Output of a DFT surrogate for possibly hypothetical materials (not simulated directly)

Calculations on Cr1 O6 Pt2 Ti1 (P2/m, #10) with ML-r²SCAN+U yield an estimated Eg (with SOC) of 0.03 eV.
With ML-HSE06, we obtain for Ac3 Ag2 I15 Se1 (P2_1/m, #11) an estimated Eg (with SOC) of 1.67 eV.